# Learned estimates of DFT results for possibly hypothetical materials (not simulated directly)

ML-r2SCAN meta-GGA predicts that a TiV gate on a-ZrO₂ (remark: a learned potential made the glass) has an unrelaxed work of separation of 4.44 J m-2. ML-r2SCAN meta-GGA gives the (11-20) surface of Li2SiN2 (P63/mmc) an ionization energy of 3.79 eV. ML-r2SCAN+U gives Mn₃Ni₁₀O₁₆ (C2/m, #12) a bulk modulus of 179 GPa. ML-r2SCAN meta-GGA gives a (001) slab of Pt₂MnW (P4/mmm, #123) a ΔE_ads(OH) at the r²SCAN level of -1.05 eV. ML-r2SCAN and HSE06 gives GaMnNaS₃ (Cm, #8) a high-frequency relative permittivity of 4.39. ML-HSE06 hybrid DFT gives Ba2Y(InO3)2Cl (P21/m) a high-frequency relative permittivity of 3.67. ML-r2SCAN+rVV10 predicts that Gd₇Mg₇MnSiB₄₈Ru₈ (Pbam, #55) has a bulk modulus of 210 GPa. ML-r2SCAN meta-GGA gives the (100) surface of Sc5Y2Ta3Os10 (I4/mmm) a vacuum work function of 4.25 eV. ML-r2SCAN meta-GGA predicts that a (211) slab of CuV₂ (I4/mcm, #140) has a vacuum work function of 4.31 eV. ML-r2SCAN, quasi-harmonic to first order predicts that Mn2TiO6 (P42/mnm) has a r²SCAN orientation-averaged coefficient of linear thermal expansion at 300 K of 5.1 ppm/K. ML-r2SCAN meta-GGA gives a (112̄6) slab of AlW₈ (R3̄, #148) a vacuum work function of 4.37 eV. ML-r2SCAN+rVV10 predicts that W₄Mg₃Se₄S₄Cl₆ (P3, #143) (at T = 300 K) has an isotopically pure lattice thermal conductivity of 13.7 W/(m K).